# Neural-network predictions for possibly hypothetical materials (not calculations)

1. amorphous B54Al27Hf19 oxide: ML-r2SCAN with HSE06's shift (remark: a learned potential made the glass; this method failed a lab check) estimated optical gap E_opt from Tauc extrapolation 6.31 eV
2. amorphous 25.8Ta₂O₅-46.5TiO₂-27.7HfO₂ (mol%): ML-r2SCAN with HSE06's shift (remark: a learned potential made the glass; this method failed a lab check) estimated optical gap E_opt from Tauc extrapolation 4.31 eV
3. amorphous 36.1Ta₂O₅-63.9ZrO₂ (mol%): ML-r2SCAN with HSE06's shift (remark: a learned potential made the glass; this method failed a lab check) estimated optical gap E_opt from Tauc extrapolation 4.78 eV
4. a-Si₀.₅₅Al₀.₄₁Ta₀.₀₄O₀.₅₅₈N₀.₈₃₈: ML-r2SCAN with HSE06's shift (remark: a learned potential made the glass; this method failed a lab check) estimated optical gap E_opt from Tauc extrapolation 4.44 eV